Surrogate-model predictions for known or invented materials (not first-principles results).

Ag1 As1 Se3 (P2_1/c); ML-r²SCAN+rVV10; max. phonon frequency: 284 1/cm